Machine-learning estimates for materials that may not exist

ordered DySe0.8S0.2 [#87] by ML-r2SCAN → R at the reflectance dip 8.1 %
HfBaSi3O9 [#188] by ML-r2SCAN → ionic dielectric constant 5.6
ThKTeAsS3 [#2] by ML-r2SCAN+rVV10 → Debye temp. (from avg. phonon frequency) 305 K
CoAuF6 [#2] by ML-r2SCAN shifted to the HSE06 gap → birefringence in the long-wavelength limit 0.27
Zn4Ta5 [#139] by ML-r2SCAN → width of the energy range where the principal components of Re ε differ in sign 0.000 eV
Sb3MnO6 [#11] by ML-r2SCAN → magnon bandwidth 11.5 meV
Sn3BeCa2S12 [#61] by ML-r2SCAN+SOC → valence-band spin-splitting strength α_v 0.0000 eV Å
Zn9SnSr2 [#221] by ML-r2SCAN → mass per unit volume 6.20 g cm⁻³
Y5Ag2Ga2 [Cmce] by ML-r2SCAN → imaginary part of the dielectric constant due to interband transitions at 1 eV 38.8
CrGaSb4Pd8 [#176] by ML-r2SCAN → mass per unit volume 9.7 g cm⁻³
Ga2MgTe4 [#82], Mn dopant on a Mg site, in the growth that favours it most by ML-r2SCAN+rVV10 with HSE06 band edges (remark: further charges may be stable) → defect formation energy at the valence band maximum (q = 0) -0.04 eV
RuZn5Al2La4 [#139] by ML-r2SCAN → degree of spin polarisation at the Fermi energy 4 %